Surrogate-model predictions for possibly hypothetical materials.

formula & theory & remark & electron barrier [eV] \\
\hline
monolayer ZrNCl on Cd(10-10) & ML-r2SCAN+rVV10 with HSE06 band edges & this method failed a lab check & 0.16 \\